Estimates for ideal, clean interfaces

* orthorhombic ZnAs(010)/trigonal BaMg2Sb2(10-11): estimated r2SCAN+rVV10 separation work 0.8 J/m2
* tetragonal ZnGa2Se4(100)/cubic ZnAl2O4(100): estimated r2SCAN+rVV10 separation work 1.2 J/m2
* Pnma TiSi(001) on P63/mmc Er(0001): estimated r2SCAN+rVV10 separation work 3.2 J/m2
* rhombohedral BiFeO3(11-20)/cubic Cu3TaS4(110): estimated r2SCAN+rVV10 separation work 1 J/m2
* orthorhombic Pd7Se4(110)/orthorhombic Ir2Si(001): estimated r2SCAN+rVV10 separation work 2.8 J/m2
* orthorhombic SnS(100)/tetragonal Dy2O2Te(101): estimated r2SCAN+rVV10 separation work 0.5 J/m2
* cubic PrHg(111)/hexagonal WC(10-10): estimated r2SCAN+rVV10 separation work 2.9 J/m2
* HfO2(100) [Pca21]/orthorhombic MgSiN2(010): estimated r2SCAN+rVV10 separation work 3 J/m2
* tetragonal Sn(110)/trigonal CuScS2(11-20): estimated r2SCAN+rVV10 (remark: this method failed a lab check: work of separation) separation work 0.8 J/m2
* cubic RbCaF3(100)/tetragonal InGaP2(100) [zincblende (110)]: estimated r2SCAN+rVV10 separation work 0.5 J/m2
* Im-3m W(110) on C2/m Al2O3(100): estimated r2SCAN+rVV10 (remark: this method failed a lab check: work of separation) separation work 0.9 J/m2
* cubic CoSi2(111)/trigonal CaMg2Bi2(0001): estimated r2SCAN+rVV10 (remark: this method failed a lab check: work of separation) separation work 1.3 J/m2
* cubic LaRu2(110)/orthorhombic ZnAs(010): estimated r2SCAN+rVV10 (remark: this method failed a lab check: work of separation) separation work 2.7 J/m2
* tetragonal In(101)/cubic Ac(111): estimated r2SCAN+rVV10 separation work 1.8 J/m2
* cubic Pd3Sn(111)/hexagonal LiNbO2(0001): estimated r2SCAN+rVV10 (remark: this method failed a lab check: work of separation) separation work 1.2 J/m2
* orthorhombic OsSb2(110)/cubic BaF2(110): estimated r2SCAN+rVV10 separation work 0.3 J/m2